| formula | space group | case | theory | remark | result |
|---|---|---|---|---|---|
| Mo(110) on WO3(−101) (monoclinic tungsten trioxide structure) | - | - | ML-r2SCAN+rVV10 | this method failed a lab check | ideal work of separation 1.69 J/m2 |
| Ba2NiPtN | P4/mmm | - | ML-r2SCAN+rVV10 | - | shear modulus G 32.7 GPa |
| CdGeAs2 (100) (I-42d) grown on Cs2S (001) (Pnma) | - | - | ML-r2SCAN+rVV10 with HSE06 band edges | - | VBO (film relative to the substrate) 0.96 eV |
| (Ac,Pm)O_x-inserted amorphous SiO2/HfO2 (inserted cations: 50% Ac, 50% Pm) | - | - | ML-r2SCAN meta-GGA | a learned potential made the glass; this method failed a lab check; the HfO2 is largely crystalline | ΔV_T -0.585 V |
| a-AsSeS (atomic ratio As:Se:S = 57:36:7) | - | - | ML-r2SCAN+D3 | a learned potential made the glass | energy of formation 0.02 eV/atom |
| AlCu/amorphous ZrO2 interface, with 2 O/nm² at the interface | - | - | ML-r2SCAN meta-GGA | a learned potential made the glass | unrelaxed work of separation 2.84 J/m2 |
| PtBe2 | I4/mmm | (103) slab | ML-RPBE | - | adsorption energy of atomic chlorine at the GGA-RPBE level -1.44 eV |
| PtSi (100) (Pnma)/Ca2ZnN2 (001) (I4/mmm) junction | - | - | ML-r2SCAN+rVV10 | this method failed a lab check | ideal work of separation 2.10 J/m2 |
| Be3Ru/amorphous ZrO2 interface | - | - | ML-r2SCAN meta-GGA | a learned potential made the glass | unrelaxed work of separation 3.55 J/m2 |
| Mn(SCN)2·4H2O | P21/c | - | ML-r2SCAN+rVV10 | - | m_h 15.2 m_0 |
| YSb/AlGaAs2 (110) | - | - | ML-r2SCAN meta-GGA | - | γ_int 0.40 J/m2 |
| LaRhO3 (001) (Pnma) grown on TeO2 (110) (P4_12_12), lattice match 2 | - | - | ML-r2SCAN+rVV10 with HSE06 band edges | - | VBO (film relative to the substrate) 1.06 eV |